At the ML-HSE06 on a learned potential's paths level, migration of the Mn vacancy in Ba3MnSe6Si (space group No. 42) (ion charge: 2, path: the easiest) shows a migration energy of 0.99 eV.